Values estimated by a neural network for possibly hypothetical materials:

crystal, symmetry, system, method, remark, result
Ba6CaZr(BO3)6, R3, Ba vacancy, ML-DD-RSH-CAM, further charges may be stable, (0/-1) acceptor level above the valence band 2.25 eV
Ga2CaSi2As2, R-3m, -, ML-r2SCAN, -, predicted bandgap energy 0.37 eV
In4MnCdS8, P-4, -, ML-r2SCAN+rVV10, -, bulk modulus 37.0 GPa
BaGeIrO6, P312, -, ML-r2SCAN and HSE06, -, static dielectric constant ε_0 13.8